Estimated by a model fitted to DFT

Q: What does ML-estimated hybrid DFT (HSE06) give for Be(i) migration in bulk 2H-MoS2 (neutral charge state)?
A: The migration barrier is 1.01 eV.

Q: What does estimated hybrid DFT (HSE06) give for the As(i)–In(Ga) center in zincblende GaAs?
A: The binding energy (positive if they attract) (In_Ga(0) + As_i(0) → In_Ga–As_i(0)) is 0.08 eV.

Task: estimate the ML-predicted hybrid DFT (HSE06) result for Cl on P's site next to interstitial O in zinc-blende GaP [F-43m] (remark: shallow levels aren't counted).
Answer: transition level above valence band (+2/+1) 1.37 eV

Task: estimate the ML-estimated hybrid DFT (HSE06) result for Al on Ge's site next to C on Ge's site in rutile GeO2 [P42/mnm] (remark: shallow levels aren't counted).
Answer: transition level above valence band (0/-1) 0.83 eV

Task: estimate the surrogate hybrid DFT (HSE06) result for Be on Hf's site next to Ga on Hf's site in HfZrO4 [Pc] (an ordered alloy).
Answer: binding energy (positive if they attract) (Be_Hf(-2) + Ga_Hf(-1) → Be_Hf–Ga_Hf(-3)) 0.05 eV

Q: What does estimated hybrid DFT (HSE06) give for the V(N)–V(N) center in wurtzite GaN?
A: The binding energy (positive if they attract) (between neutral defects) is 1.07 eV.

Q: What does ML-predicted hybrid DFT (HSE06) give for the Li(Ga)–As(Ga) center in monoclinic Ga2O3 (remark: shallow levels aren't counted)?
A: The transition level above valence band (+2/+1) is 0.73 eV.

Task: estimate the estimated hybrid DFT (HSE06) result for the N(O)–Mg(Si) center in orthorhombic Si2N2O [#36] (remark: shallow levels aren't counted).
Answer: transition level below conduction band (-2/-3) 2.62 eV

Task: estimate the surrogate hybrid DFT (HSE06) result for the W(Al)–Be(Al) center in α-Al2O3 [#167] (remark: shallow levels aren't counted).
Answer: transition level above valence band (-2/-3) 7.76 eV

Q: What does ML-estimated hybrid DFT (HSE06) give for the Cu(C)–C(Si) center in 4H-SiC?
A: The binding energy (positive if they attract) (Fermi level at mid-gap) is 1.93 eV.

Q: What does surrogate hybrid DFT (HSE06) give for the Nb(Zn)–Be(Zn) center in wurtzite ZnO (remark: shallow levels aren't counted)?
A: The transition level below conduction band (+3/+2) is 0.98 eV.

Q: What does estimated hybrid DFT (HSE06) give for the S(P)–Mn(In) center in zincblende InP?
A: The binding energy (positive if they attract) (Mn_In(0) + S_P(+1) → Mn_In–S_P(+1)) is 0.27 eV.

Q: What does estimated hybrid DFT (HSE06) give for Au(i) migration in polar orthorhombic HfO2 (1+ charge state)?
A: The migration barrier is 1.32 eV.

Task: estimate the surrogate hybrid DFT (HSE06) result for the Sb(Ge)–Li(Ge) center in diamond-cubic Ge [#227].
Answer: binding energy (positive if they attract) (Li_Ge(-1) + Sb_Ge(+1) → Li_Ge–Sb_Ge(0)) 0.85 eV

Q: What does ML-predicted hybrid DFT (HSE06) give for the K(i)–Mg(Ti) center in anatase (TiO2) (remark: shallow levels aren't counted)?
A: The transition level above valence band (+2/+1) is 0.7 eV.

Q: What does ML-predicted hybrid DFT (HSE06) give for the H(i)–Se(Si) center in diamond cubic Si [#227]?
A: The binding energy (positive if they attract) (Se_Si(0) + H_i(+1) → Se_Si–H_i(+1)) is 1.77 eV.

Task: estimate the ML-estimated hybrid DFT (HSE06) result for the Na(B)–As(B) center in h-BN (remark: shallow levels aren't counted).
Answer: transition level above valence band (-1/-2) 4.25 eV

Q: What does surrogate hybrid DFT (HSE06) give for Ge on Ce's site next to interstitial Fe in ceria (CeO2)?
A: The binding energy (positive if they attract) (Ge_Ce(0) + Fe_i(+1) → Ge_Ce–Fe_i(+1)) is 0.91 eV.

Task: estimate the ML-hybrid DFT (HSE06) result for the Ta(In)–Sc(In) center in CuAu-I ordered In0.5Ga0.5As [#115] (ordered alloy) (remark: shallow levels aren't counted).
Answer: transition level above valence band (+1/0) 0.61 eV

Q: What does estimated hybrid DFT (HSE06) give for As on Sb's site next to N on Sb's site in zinc-blende GaSb [F-43m]?
A: The binding energy (positive if they attract) (As_Sb(0) + N_Sb(0) → As_Sb–N_Sb(0)) is -0.06 eV.

Task: estimate the surrogate hybrid DFT (HSE06) result for the Ta(In)–P(Zn) center in monoclinic InGaZnO4 (indium gallium zinc oxide) [#10] (ordered alloy) (remark: shallow levels aren't counted).
Answer: transition level below conduction band (+5/+3) 1.14 eV

Q: What does ML-estimated hybrid DFT (HSE06) give for the C(i)–Al(La) center in hexagonal La2O3 [#164]?
A: The binding energy (positive if they attract) (between neutral defects) is 1.08 eV.

Q: What does ML-hybrid DFT (HSE06) give for the V(B)–W(B) center in zincblende BAs (remark: shallow levels aren't counted)?
A: The transition level above valence band (+1/0) is 0.39 eV.

Q: What does surrogate hybrid DFT (HSE06) give for the C(N)–C(N) center in beta-Si3N4 (remark: shallow levels aren't counted)?
A: The transition level above valence band (0/-1) is 2.59 eV.